Learned estimates of DFT results:

ML-r2SCAN gives tetragonal BaNiCu₅AlAs₂ (space group P4mm, #99) a formation energy from the elements of -0.33 eV per atom.
ML-r2SCAN gives crystalline HfTiC2 on amorphous ZrO2 with 7 O/nm² between them (remark: a learned potential made the glass) an unrelaxed W_ad of 3.42 J/m^2.
ML-r2SCAN+U gives NaSc2UBi2O11 (space group P-4m2) a bulk modulus K of 148 GPa.
ML-r2SCAN predicts that amorphous Ni47Al30B23 oxide (remark: a learned potential made the glass) has a dielectric constant κ (static) of 8.6.
an ML model of a learned potential predicts that amorphous La64Pd36 oxynitride with 40% N has a ρ of 5.43 g cm⁻³.
ML-r2SCAN gives the (101) surface of monoclinic Rb₂Bi₂NpS₆ (rubidium bismuth neptunium sulfide) (space group C2/m, #12) a surface energy of 0.28 J/m^2.
ML-r2SCAN with HSE06 band edges gives Sn replacing P in rhombohedral YZnPO (space group R-3m, #166) (growth conditions giving the lowest defect formation energy) (remark: further charges may be stable) a formation energy with the Fermi level at midgap of 1.36 eV.
ML-r2SCAN+rVV10 with HSE06 band edges predicts that S on Sn's site in HgSnS3 (space group C2221) (in the growth that favours it most) (remark: further charges may be stable) has a formation energy with the Fermi level at midgap of 1.65 eV.